Machine-learning estimates, not calculations

We ran surrogate HSE06 on a complex of an Al_Hf substitution and a W atom occupying a Hf site in HfZrO4 (space group Pc) (an ordered alloy) (remark: shallow levels aren't counted) and found that its ε(+1/0) referenced to the valence band edge is 3.36 eV.
We ran ML-predicted r2SCAN on F atom at an interstitial site in the -1 charge state in anatase TiO2 and found that its migration barrier is 0.56 eV.